ML estimates

amorphous P12Si7Se81 / ML-r2SCAN with HSE06's shift (remark: a learned potential made the glass; this method failed a lab check) / predicted Tauc-plot optical bandgap: 1.57 eV
amorphous N70W30 oxynitride with 21% N / ML-r2SCAN with HSE06's shift (remark: a learned potential made the glass; this method failed a lab check) / predicted Tauc-plot optical bandgap: 3.59 eV
a-Hf0.55Nb0.32Ba0.13O2.03 / ML-r2SCAN with HSE06's shift (remark: a learned potential made the glass; this method failed a lab check) / predicted Tauc-plot optical bandgap: 4.52 eV
a-Hf0.93Ca0.07OxNy (N/(N+O) = 0.85) / ML-r2SCAN with HSE06's shift (remark: a learned potential made the glass; this method failed a lab check) / predicted Tauc-plot optical bandgap: 2.80 eV
a-Zr0.55La0.45O1.775 / ML-r2SCAN with HSE06's shift (remark: a learned potential made the glass; this method failed a lab check) / predicted Tauc-plot optical bandgap: 5.21 eV
a-Ta0.62Al0.2La0.18O2.12 / ML-r2SCAN with HSE06's shift (remark: a learned potential made the glass; this method failed a lab check) / predicted Tauc-plot optical bandgap: 4.88 eV
a-Si0.92Bi0.08O1.96 / ML-r2SCAN with HSE06's shift (remark: a learned potential made the glass; this method failed a lab check) / predicted Tauc-plot optical bandgap: 5.72 eV
amorphous W46Al43Ge11 oxide / ML-r2SCAN with HSE06's shift (remark: a learned potential made the glass; this method failed a lab check) / predicted Tauc-plot optical bandgap: 4.33 eV
a-Ag17In15Se27Te41 / ML-r2SCAN with HSE06's shift (remark: a learned potential made the glass; this method failed a lab check) / predicted Tauc-plot optical bandgap: 0.51 eV
a-Al0.55Sr0.25La0.1Hf0.1O1.425 / ML-r2SCAN with HSE06's shift (remark: a learned potential made the glass; this method failed a lab check) / predicted Tauc-plot optical bandgap: 5.68 eV
a-Nb0.47Hf0.25La0.2Ti0.08O2.135 / ML-r2SCAN with HSE06's shift (remark: a learned potential made the glass; this method failed a lab check) / predicted Tauc-plot optical bandgap: 4.37 eV
a-As54Ge29Se17 / ML-r2SCAN with HSE06's shift (remark: a learned potential made the glass; this method failed a lab check) / predicted Tauc-plot optical bandgap: 0.71 eV
a-Si0.52Mg0.25Al0.23O1.635 / ML-r2SCAN with HSE06's shift (remark: a learned potential made the glass; this method failed a lab check) / predicted Tauc-plot optical bandgap: 6.14 eV
amorphous Si81Na19 oxide / ML-r2SCAN with HSE06's shift (remark: a learned potential made the glass; this method failed a lab check) / predicted Tauc-plot optical bandgap: 6.71 eV
a-Ag32Ta48Te20 / ML-r2SCAN with HSE06's shift (remark: a learned potential made the glass; this method failed a lab check) / predicted Tauc-plot optical bandgap: 2.01 eV
a-B0.73Al0.27O1.5 / ML-r2SCAN with HSE06's shift (remark: a learned potential made the glass; this method failed a lab check) / predicted Tauc-plot optical bandgap: 7.30 eV
amorphous Zr68Ti17Al15 oxide / ML-r2SCAN with HSE06's shift (remark: a learned potential made the glass; this method failed a lab check) / predicted Tauc-plot optical bandgap: 4.45 eV
a-Se76Te24 / ML-r2SCAN with HSE06's shift (remark: a learned potential made the glass; this method failed a lab check) / predicted Tauc-plot optical bandgap: 1.02 eV
a-La0.35Ta0.23Zn0.23Al0.19O1.615 / ML-r2SCAN with HSE06's shift (remark: a learned potential made the glass; this method failed a lab check) / predicted Tauc-plot optical bandgap: 5.01 eV
amorphous Pb45Zn40Fe15 oxide / ML-r2SCAN with HSE06's shift (remark: a learned potential made the glass; this method failed a lab check) / predicted Tauc-plot optical bandgap: 2.74 eV
a-Hf0.74Al0.17Sc0.09OxNy (N/(N+O) = 0.47) / ML-r2SCAN with HSE06's shift (remark: a learned potential made the glass; this method failed a lab check) / predicted Tauc-plot optical bandgap: 3.40 eV
a-B0.58Nb0.37Zr0.05O1.895 / ML-r2SCAN with HSE06's shift (remark: a learned potential made the glass; this method failed a lab check) / predicted Tauc-plot optical bandgap: 4.48 eV
amorphous Hf72Si15Al13 oxide / ML-r2SCAN with HSE06's shift (remark: a learned potential made the glass; this method failed a lab check) / predicted Tauc-plot optical bandgap: 5.67 eV
a-Ga25Ge21S32Se22 / ML-r2SCAN with HSE06's shift (remark: a learned potential made the glass; this method failed a lab check) / predicted Tauc-plot optical bandgap: 1.43 eV
a-In0.45Si0.22Al0.17Sn0.16O1.69 / ML-r2SCAN with HSE06's shift (remark: a learned potential made the glass; this method failed a lab check) / predicted Tauc-plot optical bandgap: 3.10 eV
amorphous La42Nb39Al19 oxide / ML-r2SCAN with HSE06's shift (remark: a learned potential made the glass; this method failed a lab check) / predicted Tauc-plot optical bandgap: 4.68 eV
amorphous Nb81Ti19 oxide / ML-r2SCAN with HSE06's shift (remark: a learned potential made the glass; this method failed a lab check) / predicted Tauc-plot optical bandgap: 4.12 eV
a-Nb0.41La0.39Zr0.2O2.01 / ML-r2SCAN with HSE06's shift (remark: a learned potential made the glass; this method failed a lab check) / predicted Tauc-plot optical bandgap: 4.59 eV
a-S27Sb10Se10Te53 / ML-r2SCAN with HSE06's shift (remark: a learned potential made the glass; this method failed a lab check) / predicted Tauc-plot optical bandgap: 0.67 eV
a-Al5As10Ga12Si73 / ML-r2SCAN with HSE06's shift (remark: a learned potential made the glass; this method failed a lab check) / predicted Tauc-plot optical bandgap: 1.35 eV
amorphous Sn80Zn12Ga8 oxide / ML-r2SCAN with HSE06's shift (remark: a learned potential made the glass; this method failed a lab check) / predicted Tauc-plot optical bandgap: 2.20 eV
a-Nb0.53Ga0.31La0.16O2.03 / ML-r2SCAN with HSE06's shift (remark: a learned potential made the glass; this method failed a lab check) / predicted Tauc-plot optical bandgap: 4.44 eV